ML-r²SCAN gives Y₃Zn on an a-SiO₂ substrate (remark: a learned potential made the glass; this method failed a lab check) an effective work function of 3.25 eV.

ML-r²SCAN gives YOs on an a-HfO₂ substrate (remark: a learned potential made the glass; this method failed a lab check) an effective work function of 3.34 eV.

ML-r²SCAN predicts that Os3W on amorphous HfO2 (remark: a learned potential made the glass; this method failed a lab check) has an effective work function of 4.27 eV.

ML-r²SCAN gives crystalline MoBiN2 on amorphous ZrO2 (remark: a learned potential made the glass; this method failed a lab check) an effective work function of 4.08 eV.

ML-r²SCAN gives Hf₃Be on an a-ZrO₂ substrate (remark: a learned potential made the glass; this method failed a lab check) an effective work function of 3.70 eV.

ML-r²SCAN predicts that largely disordered SrMg on an a-HfO₂ substrate (remark: a learned potential made the glass; this method failed a lab check) has an effective work function of 3.23 eV.

ML-r²SCAN gives Re3Hf on amorphous Al2O3 (remark: a learned potential made the glass; this method failed a lab check) an effective work function of 3.88 eV.

ML-r²SCAN gives crystalline Hf3CrN4 on amorphous HfSiO4 with 7 O/nm² between them (remark: a learned potential made the glass; this method failed a lab check) an effective work function of 4.95 eV.

ML-r²SCAN gives GaCo on amorphous ZrO2 (remark: a learned potential made the glass; this method failed a lab check) an effective work function of 4.03 eV.

ML-r²SCAN predicts that Hf3Pd on amorphous ZrO2 (remark: a learned potential made the glass; this method failed a lab check) has an effective work function of 3.69 eV.

ML-r²SCAN gives Al₃Ca on an a-SiO₂ substrate (remark: a learned potential made the glass; this method failed a lab check) an effective work function of 3.13 eV.

ML-r²SCAN predicts that crystalline ZnMo on an a-HfO₂ substrate, with 4.5 O/nm² at the interface (remark: a learned potential made the glass; this method failed a lab check) has an effective work function of 4.64 eV.

ML-r²SCAN gives Ir3Sc on amorphous ZrO2 (remark: a learned potential made the glass; this method failed a lab check) an effective work function of 4.23 eV.

ML-r²SCAN predicts that cobalt monoantimonide on an a-HfO₂ substrate, with 2 O/nm² at the interface (remark: a learned potential made the glass; this method failed a lab check) has an effective work function of 5.07 eV.

ML-r²SCAN gives Cu₃Os on an a-HfO₂ substrate (remark: a learned potential made the glass; this method failed a lab check) an effective work function of 4.03 eV.

ML-r²SCAN predicts that crystalline hafnium on an a-SiO₂ substrate (remark: a learned potential made the glass; this method failed a lab check) has an effective work function of 3.66 eV.

ML-r²SCAN predicts that crystalline HfNbCo₂ on an a-Al₂O₃ substrate, with 4.5 O/nm² at the interface (remark: a learned potential made the glass; this method failed a lab check) has an effective work function of 4.02 eV.

ML-r²SCAN predicts that Zr₃Y on an a-HfO₂ substrate, with 4.5 O/nm² at the interface (remark: a learned potential made the glass; this method failed a lab check) has an effective work function of 3.40 eV.

ML-r²SCAN gives crystalline titanium trialuminide on an a-SiO₂ substrate (remark: a learned potential made the glass; this method failed a lab check) an effective work function of 3.88 eV.

ML-r²SCAN predicts that crystalline Ni₃Ti on an a-ZrO₂ substrate, with 7 O/nm² at the interface (remark: a learned potential made the glass; this method failed a lab check) has an effective work function of 4.22 eV.

ML-r²SCAN predicts that SnSr on an a-HfO₂ substrate, with 4.5 O/nm² at the interface (remark: a learned potential made the glass; this method failed a lab check) has an effective work function of 3.69 eV.

ML-r²SCAN predicts that crystalline TaZrC₂ on an a-ZrO₂ substrate (remark: a learned potential made the glass; this method failed a lab check) has an effective work function of 3.87 eV.

ML-r²SCAN gives largely disordered Au₃Ca on an a-HfO₂ substrate, with 4.5 O/nm² at the interface (remark: a learned potential made the glass; this method failed a lab check) an effective work function of 5.00 eV.

ML-r²SCAN gives Mn₃Pt on an a-HfO₂ substrate, with 2 O/nm² at the interface (remark: a learned potential made the glass; this method failed a lab check) an effective work function of 4.45 eV.

ML-r²SCAN predicts that largely disordered LaRe on amorphous Al2O3 (remark: a learned potential made the glass; this method failed a lab check) has an effective work function of 3.17 eV.

ML-r²SCAN predicts that crystalline HfTiN₂ on an a-ZrO₂ substrate (remark: a learned potential made the glass; this method failed a lab check) has an effective work function of 3.54 eV.

ML-r²SCAN predicts that AlLu on an a-HfO₂ substrate (remark: a learned potential made the glass; this method failed a lab check) has an effective work function of 3.35 eV.

ML-r²SCAN gives Co₃Ti on an a-SiO₂ substrate (remark: a learned potential made the glass; this method failed a lab check) an effective work function of 4.09 eV.

ML-r²SCAN gives W₃Tc on an a-HfO₂ substrate (remark: a learned potential made the glass; this method failed a lab check) an effective work function of 3.91 eV.

ML-r²SCAN predicts that largely disordered LaAl on amorphous ZrO2 with 2 O/nm² between them (remark: a learned potential made the glass; this method failed a lab check) has an effective work function of 3.48 eV.

ML-r²SCAN gives zirconium on an a-ZrO₂ substrate (remark: a learned potential made the glass; this method failed a lab check) an effective work function of 3.69 eV.

ML-r²SCAN predicts that Ag3Mo on amorphous SiO2 (remark: a learned potential made the glass; this method failed a lab check) has an effective work function of 3.96 eV.